Estimated by a model fitted to DFT

crystal	theory	remark	W_sep [J m⁻²]
Cu(111)/MnF₂(110)	ML-predicted r2SCAN+rVV10	this method failed a lab check: work of separation	0.64
Ir(111) on orthorhombic perovskite-structured LaGaO₃(010)	ML-predicted r2SCAN+rVV10	this method failed a lab check: a work of adhesion's change between two substrates	2.21
Y₂BiO₂(101)/Li₃N(10-10)	ML-predicted r2SCAN+rVV10	this method failed a lab check: work of separation	1.55
CrSb(10-10)/Pd₃Sn(100)	ML-predicted r2SCAN+rVV10	-	2.51
NbAs(101)/Ag(111)	ML-predicted r2SCAN+rVV10	-	1.87
Au(110)/SnS(100)	ML-predicted r2SCAN+rVV10	this method failed a lab check: work of separation	1.09
Ta₂C(0001)/Sb₂Te₂Se(0001)	ML-predicted r2SCAN+rVV10	this method failed a lab check: work of separation	2.51
ZrTe₂(0001)/Cd(10-10)	ML-predicted r2SCAN+rVV10	-	0.58
TaMoN(001)/Hf₂Ge(211)	ML-predicted r2SCAN+rVV10	-	2.34
Ti₂AlN(0001)/ZrSiS(001)	ML-predicted r2SCAN+rVV10	-	3.18
Pm-3m HfIr3(111) on R-3c Zr3O(0001)	ML-predicted r2SCAN+rVV10	-	5.4
Pd(111)/Nb₃Al₂C(100)	ML-predicted r2SCAN+rVV10	-	4.47
Ba₂PbO₄(001)/AgAlSe₂(101)	ML-predicted r2SCAN+rVV10	-	1.14
P213 RuSi(100) on R-3m AgInO2(01-12)	ML-predicted r2SCAN+rVV10	-	1.93
Pm-3m LaPb3(100) on P41212 SiO2(001)	ML-predicted r2SCAN+rVV10	this method failed a lab check: work of separation	1.96
TiN(100)/CoGe₂(111)	ML-predicted r2SCAN+rVV10	-	1.26
Fd-3m ScNi2(110) on P3221 SiO2(01-11)	ML-predicted r2SCAN+rVV10	this method failed a lab check: work of separation	3.07
WP₂(010)/Bi₂MgO₆(100)	ML-predicted r2SCAN+rVV10	this method failed a lab check: work of separation	3.67
MgTiO₃(0001)/cubic HfO₂(110)	ML-predicted r2SCAN+rVV10	-	1.55
Fd-3m NdPt2(110) on P42/n Zr3Si(110)	ML-predicted r2SCAN+rVV10	-	3.99
Cu₂SnS₃(010)/Sc₂S₃(001)	ML-predicted r2SCAN+rVV10	-	1.28
Pb(100)/Nb₂AlC(0001)	ML-predicted r2SCAN+rVV10	-	2.61
Cmmm BiTi8O7(010) on P6/mmm LaZn5(10-10)	ML-predicted r2SCAN+rVV10	-	1.65
Pd₅B₂(100)/NiSi(001)	ML-predicted r2SCAN+rVV10	-	3.71
TiSb₂(112)/YIr₂(111)	ML-predicted r2SCAN+rVV10	-	3.35
TiTe₂(0001)/AuSn(10-10)	ML-predicted r2SCAN+rVV10	-	0.54
YNi₂(100)/AuZn(110)	ML-predicted r2SCAN+rVV10	-	2.93
Pd₂Si(10-10)/Au(110)	ML-predicted r2SCAN+rVV10	-	2.64
F-43m GaP(110) on Cmc21 SrBi2Ta2O9(100)	ML-predicted r2SCAN+rVV10	-	0.95
TiTc(110)/Mo₃B₂(110)	ML-predicted r2SCAN+rVV10	-	6.62
K(110) on rhombohedral trifluoride-structured AlF₃(11−20)	ML-predicted r2SCAN+rVV10	this method failed a lab check: a work of adhesion's change between two substrates	0.58
MgSc₂S₄(110)/KCl(110)	ML-predicted r2SCAN+rVV10	-	0.58